Machine-learning estimates, not calculations

ML-estimated HSE06 predicts that Na on Hf's site next to a vacancy of Hf in monoclinic HfO2 (space group P21/c) has a binding energy (positive if they attract) (Fermi level at mid-gap) of -1.49 eV. ML-HSE06 gives the Cu_{C}-B_{Si} complex in 4H-silicon carbide (space group P6₃mc) a binding energy (positive if they attract) (B_Si(-1) + Cu_C(-1) → B_Si–Cu_C(-2)) of 0.68 eV. ML-predicted HSE06 gives the S_{O}-O_{Al} complex in alpha-alumina (space group R-3c) a binding energy (positive if they attract) (O_Al(0) + S_O(0) → O_Al–S_O(0)) of 2.68 eV. surrogate HSE06 gives the Naᵢ-Kᵢ complex in silicon (Si) a binding energy (positive if they attract) (Fermi level at mid-gap) of -0.27 eV. ML-estimated HSE06 predicts that Fe on Ga's site next to Ta on Ga's site in wurtzite GaN (space group P63mc) has a binding energy (positive if they attract) (Fe_Ga(0) + Ta_Ga(+1) → Fe_Ga–Ta_Ga(+1)) of 0.91 eV. surrogate HSE06 predicts that the Nᵢ-As_{Si} complex in α-quartz silica (space group P3₂21) has a binding energy (positive if they attract) (As_Si(+1) + N_i(+2) → As_Si–N_i(+3)) of -2.21 eV. ML-predicted HSE06 predicts that Ge on Ga's site next to Nb on Ga's site in zinc-blende GaAs (space group F-43m) has a binding energy (positive if they attract) (between neutral defects) of 0.07 eV. surrogate HSE06 gives the S_{O}-Na_{Ga} complex in monoclinic gallium oxide a binding energy (positive if they attract) (Na_Ga(-2) + S_O(0) → Na_Ga–S_O(-2)) of 0.13 eV.